Machine-learning estimates, not calculations

ML-r2SCAN+rVV10 run on TbTe(100) on a CaO2(001) substrate (remark: this method failed a lab check: work of separation) finished: work of separation = 2.63 J/m²